Estimated by a model fitted to DFT

When kagome CoSn(10-10) on top of tetragonal PdHg(101) is calculated with ML-estimated r2SCAN+rVV10, the work of separation is 2.36 J/m². We ran ML-estimated r2SCAN+rVV10 on LaOCl(001) with a RuAl(110) overlayer (remark: this method failed a lab check: a work of adhesion's change between two substrates) and found that its work of separation is 0.59 J/m². We ran ML-estimated r2SCAN+rVV10 on fcc Au(110) on top of orthorhombic InS(010) (remark: this method failed a lab check: work of separation) and found that its work of separation is 1.3 J/m². We ran ML-estimated r2SCAN+rVV10 on Fm-3m LaSe(100) on Immm V3B4(110) and found that its work of separation is 2.21 J/m². We ran ML-estimated r2SCAN+rVV10 on bcc Ta(110) on top of cubic ErSb(100) and found that its work of separation is 2.5 J/m². We ran ML-estimated r2SCAN+rVV10 on tetragonal Zr2Ni(211) on top of tetragonal CuBSe2(101) (remark: this method failed a lab check: work of separation) and found that its work of separation is 3.04 J/m². When hexagonal Dy(10-11) on top of α2-Ti3Al(10-10) is calculated with ML-estimated r2SCAN+rVV10, the work of separation is 2.91 J/m². When orthorhombic CoGe2(111) on top of cubic Ca(100) is calculated with ML-estimated r2SCAN+rVV10, the work of separation is 2.38 J/m².